Q: What does ML-r²SCAN with HSE06 band edges give for the VB/ZnTe (110) interface (remark: this method failed a lab check)?
A: The Schottky barrier height for electrons is 0.88 eV.